Estimates for ideal, clean interfaces

| Compound | Theory | Remark | Work of separation [J/m²] |
|---|---|---|---|
| titanium(0001)/rock salt-type vanadium nitride (001) stack | ML-estimated r2SCAN+rVV10 | this method has passed no lab check, and failed one on pairs that react | 3.91 |
| Im-3m Ta(110) on P-3m1 Mg3Sb2(10-11) | ML-estimated r2SCAN+rVV10 | this method failed a lab check: work of separation | 2.12 |
| tetragonal lanthanum copper oxyselenide (102) on top of half-Heusler niobium iron antimonide (110) | ML-estimated r2SCAN+rVV10 | - | 1.42 |
| Pm-3m NdZn(111) on Fm-3m Au(111) | ML-estimated r2SCAN+rVV10 | - | 2.92 |
| bcc lithium(100) on top of tetragonal strontium orthotitanate (001) | ML-estimated r2SCAN+rVV10 | this method failed a lab check: work of separation | 1.03 |
| orthorhombic Ti$_6$Ge$_5$(010) on top of fcc copper(111) | ML-estimated r2SCAN+rVV10 | - | 2.77 |
| Chevrel-phase Mo$_3$Te$_4$(10$\bar{1}$1) on top of kagome CoSn(20$\bar{2}$1) | ML-estimated r2SCAN+rVV10 | - | 1.08 |
| Fm-3m Ir(111) on Pmmn CuTe(001) | ML-estimated r2SCAN+rVV10 | - | 1.55 |
| tetragonal rubidium tetrafluoroaluminate (001) on top of hafnium oxide (001) (Pbca) | ML-estimated r2SCAN+rVV10 | - | 0.28 |
| fcc silver(110) on top of tetragonal yttrium tetraboride (110) | ML-estimated r2SCAN+rVV10 | - | 2.55 |
| P63/mmc Ta2GaC(0001) on P63mc CdS(0001)B | ML-estimated r2SCAN+rVV10 | this method failed a lab check: work of separation | 3.24 |
| Fm-3m YB12(100) on Pm-3m LaAlO3(100) | ML-estimated r2SCAN+rVV10 | this method failed a lab check: work of separation | 2.07 |
| orthorhombic GaO$_2$H(100) on top of cubic lead telluride (100) | ML-estimated r2SCAN+rVV10 | - | 0.42 |
| P6322 BaAl2O4(0001) on P63mc BeO(0001)A | ML-estimated r2SCAN+rVV10 | - | 2.68 |
| fcc cobalt(111) on top of tetragonal molybdenum disilicide (001) | ML-estimated r2SCAN+rVV10 | - | 4.02 |
| rhombohedral diyttrium carbide (0001) on top of bcc molybdenum(100) | ML-estimated r2SCAN+rVV10 | - | 2.89 |
| Im-3m Ta(110) on I-42d ZnSnP2(110) | ML-estimated r2SCAN+rVV10 | this method failed a lab check: work of separation | 2.98 |
| rhombohedral LiPb(11$\bar{2}$0) on top of cubic scandium monoselenide (100) | ML-estimated r2SCAN+rVV10 | - | 0.61 |
| rock-salt holmium monosulfide (100) on top of rhombohedral strontium nitride bromide (10$\bar{1}$1) | ML-estimated r2SCAN+rVV10 | this method failed a lab check: work of separation | 0.68 |
| δ-Ni$_2$Si(001) on top of orthorhombic Ge$_2$ON$_2$(110) | ML-estimated r2SCAN+rVV10 | this method failed a lab check: work of separation | 2.63 |
| silica(101) (I$\bar{4}$2d) on top of trigonal calcium metaantimonate (11$\bar{2}$0) | ML-estimated r2SCAN+rVV10 | - | 2.75 |
| orthorhombic copper monotelluride (001) on top of tetragonal Sr$_3$Ti$_2$O$_7$(001) | ML-estimated r2SCAN+rVV10 | this method failed a lab check: work of separation | 0.33 |
| I4/mmm NbPd3(101) on P212121 GeF2(011) | ML-estimated r2SCAN+rVV10 | this method failed a lab check: work of separation | 2.7 |
| hexagonal cobalt(0001) on top of cubic cesium hexachloroplatinate (111) | ML-estimated r2SCAN+rVV10 | this method failed a lab check: work of separation | 0.7 |
| Pa-3 PtAs2(110) on F-43m AlSb(110) | ML-estimated r2SCAN+rVV10 | - | 1.44 |
| monoclinic zirconium tritelluride (001) on top of cubic scandium oxide (110) | ML-estimated r2SCAN+rVV10 | this method failed a lab check: work of separation | 0.46 |
| 413 MAX phase AlTi$_4$N$_3$(0001) on top of orthorhombic Li$_2$PdO$_2$(001) | ML-estimated r2SCAN+rVV10 | this method failed a lab check: work of separation | 4.32 |
| Heusler Co$_2$FeSi(111) on top of fcc platinum(100) | ML-estimated r2SCAN+rVV10 | - | 5.49 |
| hexagonal hafnium(0001) on top of rhombohedral thallium bismuth telluride (01$\bar{1}$2) | ML-estimated r2SCAN+rVV10 | this method failed a lab check: work of separation | 2.18 |
| hexagonal samarium(0001) on top of cubic boron phosphide (110) | ML-estimated r2SCAN+rVV10 | this method failed a lab check: work of separation | 2.87 |
| I41md TaAs(103) on P21/c HfO2(10-1) | ML-estimated r2SCAN+rVV10 | this method failed a lab check: work of separation | 1 |
| I4/mcm Nb5Ge3(101) on I41/amd TiO2(101) | ML-estimated r2SCAN+rVV10 | this method failed a lab check: work of separation | 2.17 |